film of MgSiO₃ on 1L-WSe₂; ML-r2SCAN with hybrid band edges (remark: a learned potential made the glass; this method failed a lab check); conduction-band offset ΔE_c (MgSiO₃ relative to WSe₂): 2.19 eV
film of Nd₀.₇Si₀.₃O₁.₆₅ on Ge; ML-r2SCAN with hybrid band edges (remark: a learned potential made the glass; this method failed a lab check; 4f levels left out); conduction-band offset ΔE_c (Nd₀.₇Si₀.₃O₁.₆₅ relative to Ge): 3.08 eV
amorphous Nb0.7Hf0.3O2.35 on monolayer MoS2; ML-r2SCAN with hybrid band edges (remark: a learned potential made the glass; this method failed a lab check); conduction-band offset ΔE_c (Nb₀.₇Hf₀.₃O₂.₃₅ relative to MoS₂): 0.71 eV
film of Mg₂Y₂O₅ on InAs; ML-r2SCAN with hybrid band edges (remark: a learned potential made the glass; this method failed a lab check); conduction-band offset ΔE_c (Mg₂Y₂O₅ relative to InAs): 3.08 eV
film of MgSiO₃ on Ge₇Sn; ML-r2SCAN with hybrid band edges (remark: a learned potential made the glass; this method failed a lab check); conduction-band offset ΔE_c (MgSiO₃ relative to Ge₇Sn): 3.88 eV
film of Be₀.₇Ge₀.₃O₁.₃ on InGaAs₂; ML-r2SCAN with hybrid band edges (remark: a learned potential made the glass; this method failed a lab check); conduction-band offset ΔE_c (Be₀.₇Ge₀.₃O₁.₃ relative to InGaAs₂): 2.64 eV
film of Ge₀.₉In₀.₁O₁.₉₅ on GaN; ML-r2SCAN with hybrid band edges (remark: a learned potential made the glass; this method failed a lab check); conduction-band offset ΔE_c (Ge₀.₉In₀.₁O₁.₉₅ relative to GaN): 0.45 eV
film of Sm₀.₉Al₀.₁S₁.₀₉N₀.₂₇ on GaAs; ML-r2SCAN with hybrid band edges (remark: a learned potential made the glass; this method failed a lab check; 4f levels left out); conduction-band offset ΔE_c (Sm₀.₉Al₀.₁S₁.₀₉N₀.₂₇ relative to GaAs): 1.01 eV
film of HfMgO₃ on Si₃Ge; ML-r2SCAN with hybrid band edges (remark: a learned potential made the glass; this method failed a lab check); conduction-band offset ΔE_c (HfMgO₃ relative to Si₃Ge): 2.00 eV
film of Sr₀.₉Hf₀.₁O₀.₆₇N₀.₂₉ on GaN; ML-r2SCAN with hybrid band edges (remark: a learned potential made the glass; this method failed a lab check); conduction-band offset ΔE_c (Sr₀.₉Hf₀.₁O₀.₆₇N₀.₂₉ relative to GaN): 0.31 eV
film of Ba₂Ta₂O₇ on 1L-MoS₂; ML-r2SCAN with hybrid band edges (remark: a learned potential made the glass; this method failed a lab check); conduction-band offset ΔE_c (Ba₂Ta₂O₇ relative to MoS₂): 3.27 eV
amorphous B0.7Mg0.3O1.35 on GaN; ML-r2SCAN with hybrid band edges (remark: a learned potential made the glass; this method failed a lab check); conduction-band offset ΔE_c (B₀.₇Mg₀.₃O₁.₃₅ relative to GaN): 3.83 eV
film of SmNbO₄ on 4H-SiC; ML-r2SCAN with hybrid band edges (remark: a learned potential made the glass; this method failed a lab check; 4f levels left out); conduction-band offset ΔE_c (SmNbO₄ relative to 4H-SiC): -0.22 eV
film of Al₀.₉Zn₀.₁O₁.₄₅ on InGaAs₂; ML-r2SCAN with hybrid band edges (remark: a learned potential made the glass; this method failed a lab check); conduction-band offset ΔE_c (Al₀.₉Zn₀.₁O₁.₄₅ relative to InGaAs₂): 2.73 eV
amorphous Be0.9Ta0.1O0.7N0.3 on GaN; ML-r2SCAN with hybrid band edges (remark: a learned potential made the glass; this method failed a lab check); conduction-band offset ΔE_c (Be₀.₉Ta₀.₁O₀.₇N₀.₃ relative to GaN): 2.03 eV
film of Ta₀.₉Zr₀.₁O₂.₄₅ on GaSb; ML-r2SCAN with hybrid band edges (remark: a learned potential made the glass; this method failed a lab check); conduction-band offset ΔE_c (Ta₀.₉Zr₀.₁O₂.₄₅ relative to GaSb): 1.32 eV
film of Hf₀.₈Y₀.₂O₁.₉ on GaN; ML-r2SCAN with hybrid band edges (remark: a learned potential made the glass; this method failed a lab check); conduction-band offset ΔE_c (Hf₀.₈Y₀.₂O₁.₉ relative to GaN): 1.81 eV
film of Al₀.₈Zr₀.₂O₁.₆ on 4H-SiC; ML-r2SCAN with hybrid band edges (remark: a learned potential made the glass; this method failed a lab check); conduction-band offset ΔE_c (Al₀.₈Zr₀.₂O₁.₆ relative to 4H-SiC): 1.11 eV
amorphous Zn0.8Si0.2O1.2 on 4H-SiC; ML-r2SCAN with hybrid band edges (remark: a learned potential made the glass; this method failed a lab check); conduction-band offset ΔE_c (Zn₀.₈Si₀.₂O₁.₂ relative to 4H-SiC): -0.98 eV
film of Pr₂O₃ on Si; ML-r2SCAN with hybrid band edges, after melting in r2SCAN (remark: this method failed a lab check; 4f levels left out); conduction-band offset ΔE_c (Pr₂O₃ relative to Si): 1.59 eV
film of Ca₀.₈Ba₀.₂O₁.₆Ho₀.₄ on 4H-SiC; ML-r2SCAN with hybrid band edges (remark: a learned potential made the glass; this method failed a lab check; 4f levels left out); conduction-band offset ΔE_c (Ca₀.₈Ba₀.₂O₁.₆Ho₀.₄ relative to 4H-SiC): -0.48 eV
film of InPO₄ on GaN; ML-r2SCAN with hybrid band edges (remark: a learned potential made the glass; this method failed a lab check); conduction-band offset ΔE_c (InPO₄ relative to GaN): 0.94 eV
film of Al₀.₇Si₀.₃ON₀.₄₃ on 4H-SiC; ML-r2SCAN with hybrid band edges (remark: a learned potential made the glass; this method failed a lab check); conduction-band offset ΔE_c (Al₀.₇Si₀.₃O₁N₀.₄₃ relative to 4H-SiC): 1.16 eV
amorphous Al0.7Si0.3O1.65 on monolayer WSe2; ML-r2SCAN with hybrid band edges (remark: a learned potential made the glass; this method failed a lab check); conduction-band offset ΔE_c (Al₀.₇Si₀.₃O₁.₆₅ relative to WSe₂): 1.50 eV